Estimates, from a fitted model

Columns: ML-estimated static dielectric constant ε(0); ML-estimated formation enthalpy [eV/atom]
BTiTaO6: 37 -3.0
K2Cu5H8Br8O6: 6.2 -1.0
K$_3$SrSnPO$_6$: 10 -2.4
YInTe$_3$: 15 -1.0
MgSnAs2: 12 -0.37
HoAlTe$_3$: 13 -1.1
Ca$_4$Bi$_{0.1}$Sb$_{0.9}$B$_3$O$_{10}$: 12 -2.9
Ge$_3$(NdO$_3$)$_4$: 15 -3.0
KMgAsS4: 8 -0.9
PrZn$_2$Bi$_5$O$_{11}$ [Pna2$_1$]: 38 -1.6
La(InO$_2$)$_3$: 16 -2.4
K$_2$CuSiO$_4$: 6.7 -2.2
NdGaS$_3$: 18 -1.7
YbTiSbO$_6$: 22 -2.9
Cs2ZnC4N4 [Imma]: 4.5 -0.18
K$_2$Na$_3$Cu$_2$IO$_4$: 7.5 -1.4
Rb$_2$Mo$_3$Ge$_3$O$_{16}$: 11 -2.0
CoH$_2$Br$_2$O: 5.5 -0.9
Ca$_{0.19}$Sr$_{0.81}$MnO$_3$ [Pnma]: 43 -2.6
AlMnO3: 12 -2.7
Nd3.92Pr0.08GeO8: 17 -3.4
Pt2P2O7: 5.5 -1.6
Sr$_2$Ti(GeO$_4$)$_2$: 21 -2.8
Ag3PS3: 15 -0.23